ML-HSE06 gives TiAg2F7 in C2/c an estimated bandgap of 0.85 eV.

ML-DD-RSH-CAM with spin-orbit coupling gives LaBaBS4 in P21/m an estimated bandgap of 3.43 eV.

ML-HSE06 predicts that TiAlLaSrO6 in R3 has an estimated bandgap of 4.64 eV.

ML-HSE06 gives PdRuYSi2 in I-4m2 an estimated bandgap of 0.00 eV.